RaAgAuGeS4 (space group P21212) by ML-r2SCAN meta-GGA (remark: without LO-TO splitting) => top zone-centre optical mode 404 cm⁻¹